Machine-learning estimates, not calculations

4H-silicon carbide [P63mc, #186], diffusion of carbon-site sulfur via carbon vacancies, neutral charge state | ML-predicted r²SCAN | migration barrier: 3.47 eV